Machine-learning estimates for real and hypothetical materials:

intermetallic Pt2Pd11Pb3 (P4/mmm, tetragonal) by ML-DFT-PBEsol → incompressibility 172 GPa
Nb3Ir/AlGaN2(000-1) Schottky junction by ML-r2SCAN with HSE06 band edges (remark: this method failed a lab check) → Schottky barrier Φ_n 1.80 eV